These calculated values have been blurred a little, so none is exact

monoclinic HfO2 (space group P2_1/c), Sc(Hf)-W(Hf) associate; approximate HSE06; (0/-1) acceptor level below the conduction band: 2.16 eV
4H-SiC, As(Si)-Cl(C) associate; approximate HSE06; (+1/0) donor level below the conduction band: 0.8 eV
α-Al2O3 (space group R-3c), Ga on Al's site next to interstitial O; approximate HSE06; E_bind (Ga(Al)[0] + O(i)[0] → (Ga(Al)–O(i))[0], positive = bound): 0.26 eV